Formula  Space group  Method  Direct absorption at 589 nm [per μm]
C2H8I3CuNO  No. 2  ML-r²SCAN+rVV10 shifted to the HSE06 gap  0.9
LiAgSr2F6 (lithium silver strontium fluoride)  No. 148  ML-r²SCAN shifted to the HSE06 gap  0.0
Li3LaBi2S6  C2/m  ML-r²SCAN shifted to the HSE06 gap + spin-orbit coupling  0.1
BeS (beryllium sulfide)  No. 166  ML-r²SCAN+rVV10 shifted to the HSE06 gap  0.0
KTlFe2F6 (potassium thallium iron fluoride)  No. 5  ML-r²SCAN+U shifted to the HSE06 gap  0.0
Na2Zn2NpS5 (sodium zinc neptunium sulfide)  No. 12  ML-r²SCAN shifted to the HSE06 gap  0.0
BePo4O8  No. 12  ML-r²SCAN+U shifted to the HSE06 gap  0.0
NaC4O2Cl2  No. 14  ML-r²SCAN+rVV10 shifted to the HSE06 gap  0.0
HgPdHfF7 (mercury palladium hafnium fluoride)  No. 52  ML-r²SCAN shifted to the HSE06 gap  0.0
BaCeCuTeS2  No. 63  ML-r²SCAN+rVV10 shifted to the HSE06 gap  0.1
BaCdGe2As4  No. 82  ML-r²SCAN shifted to the HSE06 gap  19.3
Li3Cs2Cl5 (lithium cesium chloride)  No. 12  ML-r²SCAN+rVV10 shifted to the HSE06 gap  0.0
Li3Sr2VN4  Pnnm  ML-r²SCAN shifted to the HSE06 gap  0.0
SiGe2O6  No. 139  ML-r²SCAN+rVV10 shifted to the HSE06 gap  0.0
C14H8N6O4Ir  No. 18  ML-r²SCAN+rVV10 shifted to the HSE06 gap  0.1
Rb2CdNiF6 (rubidium cadmium nickel fluoride)  No. 225  ML-r²SCAN+U shifted to the HSE06 gap  0.0
CsLi2BrCl2  No. 63  ML-r²SCAN+rVV10 shifted to the HSE06 gap  0.0
CuNbF8  C2/m  ML-r²SCAN+rVV10 shifted to the HSE06 gap  0.0
Ba3EuBr4F4  P4mm  ML-r²SCAN+rVV10 shifted to the HSE06 gap  0.0
RbAlBr4  P-421c  ML-r²SCAN+rVV10 shifted to the HSE06 gap  0.0
Ga3AlSb4 (gallium aluminum antimonide)  No. 121  ML-r²SCAN+rVV10 shifted to the HSE06 gap  9.1
InUBr6 (indium uranium bromide)  No. 166  ML-r²SCAN+U shifted to the HSE06 gap  3.7
Li2Cr2UO9(NO3)2  P-1  ML-r²SCAN shifted to the HSE06 gap  0.0
MgMnV3Sb3O12  No. 41  ML-r²SCAN+U shifted to the HSE06 gap  0.1